Neural-network predictions for real and hypothetical materials (not simulated directly):

formula; method; remark; unrelaxed interfacial separation energy per unit area [J/m2]
RhPt electrode on a-Al2O3; ML-r²SCAN; a learned potential made the glass; 1.27
Ga3Nb electrode on a-SiO2; ML-r²SCAN; a learned potential made the glass; 0.10
crystalline HfTiC2 electrode on a-ZrO2, with 4.5 interfacial O atoms per nm²; ML-r²SCAN; a learned potential made the glass; 4.36
Mn3Pd electrode on a-Al2O3; ML-r²SCAN; a learned potential made the glass; 1.35
PtPb electrode on a-Al2O3; ML-r²SCAN; a learned potential made the glass; 0.27
largely disordered Mo3Ca on amorphous Al2O3; ML-r²SCAN; a learned potential made the glass; 3.52
Ir3Zr electrode on a-HfO2, with 7 interfacial O atoms per nm²; ML-r²SCAN; a learned potential made the glass; 3.57
crystalline Mo3NbN4 electrode on a-ZrO2, with 4.5 interfacial O atoms per nm²; ML-r²SCAN; a learned potential made the glass; 4.11
Al3Ga on amorphous HfO2; ML-r²SCAN; a learned potential made the glass; 1.98
largely disordered HfRu electrode on a-Al2O3, with 4.5 interfacial O atoms per nm²; ML-r²SCAN; a learned potential made the glass; 3.53
crystalline NbTc electrode on a-HfO2; ML-r²SCAN; a learned potential made the glass; 2.81
crystalline TaZrN2 electrode on a-HfO2, with 7 interfacial O atoms per nm²; ML-r²SCAN; a learned potential made the glass; 4.52
crystalline CrN on amorphous Al2O3 with 7 O/nm² between them; ML-r²SCAN; a learned potential made the glass; 2.51
Os3Sr on amorphous ZrO2; ML-r²SCAN; a learned potential made the glass; 2.34
IrRu electrode on a-HfO2; ML-r²SCAN; a learned potential made the glass; 2.11
CrSi3 electrode on a-Al2O3; ML-r²SCAN; a learned potential made the glass; 1.32
NbV electrode on a-SiO2; ML-r²SCAN; a learned potential made the glass; 2.38
crystalline Os3Nb on amorphous ZrO2; ML-r²SCAN; a learned potential made the glass; 2.94
Zr3Tl electrode on a-HfO2; ML-r²SCAN; a learned potential made the glass; 2.65
Ag3Sn electrode on a-SiO2; ML-r²SCAN; a learned potential made the glass; 0.06
crystalline Hf3TiN4 on amorphous SiO2; ML-r²SCAN; a learned potential made the glass; 0.69
W3Au electrode on a-Al2O3; ML-r²SCAN; a learned potential made the glass; 1.45
PtTi electrode on a-HfO2, with 7 interfacial O atoms per nm²; ML-r²SCAN; a learned potential made the glass; 4.07
crystalline VAlC2 electrode on a-ZrO2; ML-r²SCAN; a learned potential made the glass; 3.07